{"compound": "LiInSeTe", "space_group": "R3m", "method": "ML-r2SCAN+rVV10", "modulus of rigidity (G) [GPa]": 14.6}
{"compound": "Cl3I3La2", "space_group": "Cm, No. 8", "method": "ML-r2SCAN+rVV10", "modulus of rigidity (G) [GPa]": 10.2}